Rough figures, taken from calculations and perturbed at random.

The approximate r²SCAN+rVV10 result for the work of interfacial separation of YGe (010) on a CoAl (110) substrate is about 3.23 J m⁻².
Density functional theory with approximate r²SCAN+rVV10 puts the work of interfacial separation for CoSi (100) on a TiB (001) substrate at 3.90 J m⁻².
Note on F-43m InAs(100) on I-43m Ca4Al6O13(100): work of interfacial separation with approximate r²SCAN+rVV10 is 1.0 J m⁻².
Question: For Pt2Si (101) on a TiAl3 (101) substrate, what is the work of interfacial separation in approximate r²SCAN+rVV10? Answer: about 4.0 J m⁻².
For a system consisting of Cmce LaOS(201) on F-43m InAs(110), the approximate r²SCAN+rVV10 work of interfacial separation is about 0.90 J m⁻².
